These calculated values have been blurred a little, so none is exact

* CuAu-I ordered InGaAs<sub>2</sub>, defect pair of Ga-site Si and Ga-site Zn (Si<sub>Ga</sub>–Zn<sub>Ga</sub>), ordered alloy structure: approximate hybrid DFT (HSE06) E<sub>b</sub> for neutral pair from neutral constituents (energy released on pairing) 1.18 eV